Surrogate-model predictions

## Si2N2O (Cmc21), interstitial Cr atom in charge state 0, orthorhombic
surrogate HSE06 results
hopping barrier for long-range diffusion: 0.38 eV

## monoclinic HfO2 (P21/c), F on O's site next to La on Hf's site
ML-HSE06 results
remark: shallow levels aren't counted
thermodynamic 0/-2 level above the valence band: 5.6 eV

## GeO2 (P42/mnm), Sb migration by the interstitial mechanism, rutile, charge -1
surrogate r2SCAN results
hopping barrier for long-range diffusion: 0.88 eV

## zincite (ZnO), complex of a Cu_Zn substitution and a Fe_i interstitial
ML-HSE06 results
remark: shallow levels aren't counted
ε(+1/0) referenced to the valence band edge: 2.14 eV

## C (Fd-3m), B_C-V_C pair
ML-estimated HSE06 results
remark: shallow levels aren't counted
transition level above valence band (0/-1): 1.56 eV

## cubic ZnSe, single P atom replacing Zn in the first coordination shell of one P atom in place of a host Zn atom
estimated HSE06 results
neutral binding energy: 1.01 eV

## wurtzite AlN, +2 state of Hf atom at an interstitial site
ML-HSE06 results
migration energy: 2.02 eV

## silicon, O at a site normally held by Si and one O atom in an interstitial position side by side
ML-predicted HSE06 results
remark: shallow levels aren't counted
+2/+1 level relative to the VBM: 0.16 eV

## InGaZnO4 (P2/m), complex of Ag occupying one Zn site and As substituting for Zn at nearest-neighbour separation, an ordered alloy
ML-predicted HSE06 results
remark: shallow levels aren't counted
location of ε(+3/+2) above the valence band edge: 0.01 eV

## bixbyite In₂O₃ (Ia-3, no. 206), Cu in an interstitial position complexed with vanadium in an interstitial position
ML-HSE06 hybrid DFT results
remark: shallow levels aren't counted
(+5/+4) defect level above the top of the valence band: 0.68 eV

## hexagonal La2O3 (P-3m1), Cr at an interstitial site and substitutional Zn on the La site side by side
ML-HSE06 results
energy released by the reaction Zn_La(+1) + Cr_i(+4) → Zn_La–Cr_i(+5): 1.59 eV

## 4H-SiC, one Fe atom in an interstitial position directly beside O occupying one C site
ML-estimated HSE06 results
binding energy (positive if they attract) (O_C(+2) + Fe_i(+1) → O_C–Fe_i(+3)): -1.1 eV